Properties predicted by machine learning:

LiMgHfNbO6 (space group #146) by ML-DFT-HSE06 → clamped-ion dielectric permittivity ε(∞) 3.95
Ba3CSe2N4 (space group #15) by ML-DFT-r2SCAN → r2SCAN high-frequency relative permittivity 4.23
Zn2Hf(CN2)N2 (space group #195) by ML-DFT-r2SCAN → r2SCAN high-frequency relative permittivity 5.25
KLiPdSe2O8 (space group #119) by ML-DFT-HSE06 → clamped-ion dielectric permittivity ε(∞) 2.78
Ba3InAs3 (space group #62) by ML-DFT-HSE06 → clamped-ion dielectric permittivity ε(∞) 8.8
C9H8O2S (space group #4) by ML-DFT-HSE06 → clamped-ion dielectric permittivity ε(∞) 2.95
HgCN2 (space group #14) by ML-DFT-HSE06 → clamped-ion dielectric permittivity ε(∞) 4.29
Lu4Zr3O12 (space group #4) by ML-r2SCANh → clamped-ion dielectric permittivity ε(∞) 4.10